- (100) orthorhombic Mn2 O6 Se1 surface [Pbcn]: ML-r2SCAN+U estimated electronic band gap of the surface 0.7 eV
- (031) triclinic Ge4 Si2 Sn1 surface [P-1]: ML-r2SCAN estimated electronic band gap of the surface 0.0 eV